Estimates, from a fitted model

Columns: ML-estimated elastic constant c13 [GPa]; ML-estimated volume per atom [Å³]; ML-estimated Debye temperature [K]; ML-estimated total thermal conductivity [W/(m K)]
Ce3Ga, 18.3 28.4 165 4.38
F2, 2.73 15.15 157 2.33
MgTiH6, 29.8 7.45 651 5.8